| compound | space group | system | theory | remark | result |
|---|---|---|---|---|---|
| CaCdTe2 | P21/m | - | ML-r2SCAN meta-GGA | - | bulk modulus B 35.0 GPa |
| Cu(110)/single-layer ZrS3 junction | - | - | ML-r2SCAN+rVV10 with HSE06 band edges | this method failed a lab check | electron barrier height 0.22 eV |
| Cu4TiTe4 | P-43m | neutral V_Te, under tellurium-rich conditions | ML-r2SCAN+rVV10 | - | ΔEf 3.70 eV |
| amorphous Al15.2Si14.1La7.8O62.8 | - | - | ML-r2SCAN meta-GGA | a learned potential made the glass | predicted Eg (with band tails) 4.33 eV |